crystal, space group, case, theory, ΔE_f [eV]
Ni2Pd2Cu, I4/mmm, "neutral missing Pd atom, at the Pd-rich extreme", ML-r²SCAN, 1.48
Y2AlSe, Cmcm, "neutral Al vacancy, Al-rich", ML-r2SCAN+rVV10, 2.24
Ir5Ge7, I4mm, "neutral missing Ir atom, at the Ir-rich extreme", ML-r²SCAN, 1.37
Ga9Sb7Se9, P3, "neutral missing Se atom, at the Se-rich extreme", ML-r2SCAN+rVV10, 2.70
YRu2Si2, I4/mmm, "neutral missing Si atom, at the Si-rich extreme", ML-r²SCAN, 4.75
CoCuAl2, Fm-3m, "neutral missing Co atom, at the Co-rich extreme", ML-r²SCAN, 0.54
BiIn2GaSe6, C2/c, "neutral missing Bi atom, at the Bi-rich extreme", ML-r2SCAN+rVV10, 2.89
C10H28Co2N2O18, P-1, "neutral H vacancy, H-rich", ML-r²SCAN, 1.78
Pt3S, P4/mmm, "neutral missing Pt atom, at the Pt-rich extreme", ML-r²SCAN, 0.52
Fe15Si, Pm-3m, "neutral missing Si atom, at the Si-rich extreme", ML-r²SCAN, 2.83
CaCo12B6, R-3m, "neutral missing Ca atom, at the Ca-rich extreme", ML-r²SCAN, 3.75
Fe5Ge2, Pmmm, "neutral missing Ge atom, at the Ge-rich extreme", ML-r²SCAN, 1.29
silver indium sulfide, Pna21, "neutral missing Ag atom, at the Ag-rich extreme", ML-r²SCAN, 1.18
Mg3In4Sn4, C2/m, "neutral missing Sn atom, at the Sn-rich extreme", ML-r²SCAN, 0.27
LaB2C, Pbam, "neutral missing La atom, at the La-rich extreme", ML-r²SCAN, 3.65
TlGaSnSe4, I-4, "neutral Se vacancy, Se-rich", ML-r2SCAN+rVV10, 1.48
BiNb3Se6, P63/mcm, "neutral missing Nb atom, at the Nb-rich extreme", ML-r²SCAN, 3.81
YGa2, P6/mmm, "neutral missing Ga atom, at the Ga-rich extreme", ML-r²SCAN, 1.88
Ba3Si2O7, R-3c, "neutral missing O atom, at the O-rich extreme", ML-r²SCAN, 5.84
YIrGe, P-62m, "neutral missing Ir atom, at the Ir-rich extreme", ML-r²SCAN, 1.71
Ca2AuZn4Sc3, P-4m2, "neutral missing Au atom, at the Au-rich extreme", ML-r²SCAN, 2.19
TiZn2Sb3TePd3, R-3, "neutral Te vacancy, Te-rich", ML-r2SCAN+rVV10, 2.42
Sr6SnO8, Fm-3m, "neutral missing O atom, at the O-rich extreme", ML-r²SCAN, 5.05
InGaO3, Pm-3m, "neutral missing Ga atom, at the Ga-rich extreme", ML-r²SCAN, 7.73